Machine-learning estimates (not simulated directly)

Compound; Space group; Method; Remark; Result
Rb2CaCl4; P21/m; ML-r2SCAN; -; estimated band gap 5.62 eV
glassy SiO2-TiO2-La2O3 (28.7 mol% TiO2 and 10.5 mol% La2O3, balance SiO2); -; ML-r2SCAN+rVV10; a learned potential made the glass; Young's modulus 75 GPa
Nb2Be; I4/mcm; ML-r2SCAN; -; estimated band gap 0.00 eV
GaPtRu; Pnma; ML-r2SCAN, quasi-harmonic to first order; -; mean linear thermal expansion at 300 K by r2SCAN 9.6 10⁻⁶/K